{"compound": "rhombohedral InMg₃PTe₃", "space_group": "#160", "system": "(112̄0)-oriented surface", "method": "ML-r²SCAN", "valence band maximum below the vacuum level [eV]": 5.67}
{"compound": "cubic Na₆O₅SbBr", "space_group": "#216", "system": "(110)-oriented surface", "method": "ML-r²SCAN", "valence band maximum below the vacuum level [eV]": 4.26}
{"compound": "monoclinic Ba₉Bi₂Te₆ (barium bismuth telluride)", "space_group": "#14", "system": "(101̄)-oriented surface", "method": "ML-r2SCAN+rVV10", "valence band maximum below the vacuum level [eV]": 3.52}
{"compound": "Na2AcTcN4", "space_group": "Pmn21", "system": "(100) surface", "method": "ML-r2SCAN+rVV10", "valence band maximum below the vacuum level [eV]": 3.53}
{"compound": "Ba2InTaO6", "space_group": "Fm-3m", "system": "(331) surface", "method": "ML-r2SCAN+rVV10", "valence band maximum below the vacuum level [eV]": 5.17}
{"compound": "rhombohedral Sn₆PbGeS₈", "space_group": "#146", "system": "(101̄1)-oriented surface", "method": "ML-r²SCAN", "valence band maximum below the vacuum level [eV]": 5.00}
{"compound": "trigonal HfVBr₆ (hafnium vanadium bromide)", "space_group": "#162", "system": "(101̄0)-oriented surface", "method": "ML-r2SCAN+U", "valence band maximum below the vacuum level [eV]": 6.12}
{"compound": "Ca3Cd7H20", "space_group": "C2/m", "system": "(100) surface", "method": "ML-r2SCAN+rVV10", "valence band maximum below the vacuum level [eV]": 5.70}
{"compound": "cubic Zn₃BN₃", "space_group": "#198", "system": "(100)-oriented surface", "method": "ML-r²SCAN", "valence band maximum below the vacuum level [eV]": 4.69}
{"compound": "orthorhombic Pt₃Bi₃Cu₃Zr₂Se₁₃", "space_group": "#19", "system": "(230)-oriented surface", "method": "ML-r²SCAN", "valence band maximum below the vacuum level [eV]": 5.10}
{"compound": "K6Se2O", "space_group": "R3", "system": "(3-2-12) surface", "method": "ML-r2SCAN+rVV10", "valence band maximum below the vacuum level [eV]": 2.41}
{"compound": "Lu2ScGaO6", "space_group": "P21/c", "system": "(100) surface", "method": "ML-r²SCAN", "valence band maximum below the vacuum level [eV]": 6.16}
{"compound": "SrBeGeO4", "space_group": "P21/c", "system": "(10-1) surface", "method": "ML-r²SCAN", "valence band maximum below the vacuum level [eV]": 6.33}
{"compound": "Gd2W3O12", "space_group": "Ia-3d", "system": "(110) surface", "method": "ML-r2SCAN+rVV10", "valence band maximum below the vacuum level [eV]": 8.01}
{"compound": "tetragonal ordered Sc₀.₁₂₅Al₀.₈₇₅N", "space_group": "#136", "system": "(210)-oriented surface", "method": "ML-r²SCAN", "valence band maximum below the vacuum level [eV]": 5.09}
{"compound": "monoclinic GdBiI₆ (gadolinium bismuth iodide)", "space_group": "#5", "system": "(101̄)-oriented surface", "method": "ML-r2SCAN+rVV10", "valence band maximum below the vacuum level [eV]": 6.71}
{"compound": "monoclinic CaGa(HErO₄)(ErO₄)·2H₂O", "space_group": "#4", "system": "(102̄)-oriented surface", "method": "ML-r2SCAN+rVV10", "remark": "4f levels left out", "valence band maximum below the vacuum level [eV]": 5.58}
{"compound": "monoclinic MgCa₂AsN", "space_group": "#11", "system": "(012)-oriented surface", "method": "ML-r²SCAN", "valence band maximum below the vacuum level [eV]": 3.38}
{"compound": "RhYSe3", "space_group": "Pnma", "system": "(210) surface", "method": "ML-r2SCAN+rVV10", "valence band maximum below the vacuum level [eV]": 5.21}
{"compound": "rhombohedral BaNi₄O₈ (barium nickel oxide)", "space_group": "#166", "system": "(101̄7)-oriented surface", "method": "ML-r2SCAN+U+rVV10", "valence band maximum below the vacuum level [eV]": 5.13}
{"compound": "rhombohedral ScGaTe₃ (scandium gallium telluride)", "space_group": "#160", "system": "(112̄0)-oriented surface", "method": "ML-r2SCAN+rVV10", "valence band maximum below the vacuum level [eV]": 5.27}
{"compound": "tetragonal GaSnNbO₆ (gallium tin niobium oxide)", "space_group": "#102", "system": "(110)-oriented surface", "method": "ML-r²SCAN", "valence band maximum below the vacuum level [eV]": 7.74}
{"compound": "monoclinic Cd₁₄TiNaAsSe₁₈", "space_group": "#4", "system": "(001)-oriented surface", "method": "ML-r2SCAN+rVV10", "valence band maximum below the vacuum level [eV]": 5.61}
{"compound": "triclinic F₃At", "space_group": "#2", "system": "(001)-oriented surface", "method": "ML-r2SCAN+rVV10", "valence band maximum below the vacuum level [eV]": 7.45}